Predictions of a model fitted to DFT:

At the ML-r²SCAN level, ScTiRh₂ (P4/mmm, #123) shows an unscreened Drude plasma energy of 4.8 eV.

At the ML-r²SCAN level, ZrRu₃B₂ (P6/mmm, #191) shows an unscreened Drude plasma energy of 4.9 eV.

At the ML-r²SCAN level, Sc4Zn2SnAl (R-3m) shows an unscreened Drude plasma energy of 2.9 eV.

At the ML-r²SCAN level, YMg₁₄B (Amm2, #38) shows an unscreened Drude plasma energy of 4.1 eV.

According to ML-r²SCAN, Sn₄Rh₂GeSi (P6̄m2, #187) has an unscreened Drude plasma energy of 4.5 eV.

At the ML-r²SCAN level, CuGe₄Te₈ (F4̄3m, #216) shows an unscreened Drude plasma energy of 2.6 eV.

At the ML-r2SCAN+rVV10 level, SbScSe (Amm2, #38) shows an unscreened Drude plasma energy of 4.8 eV.

According to ML-r²SCAN, CaIrGa (C2/m, #12) has an unscreened Drude plasma energy of 3.8 eV.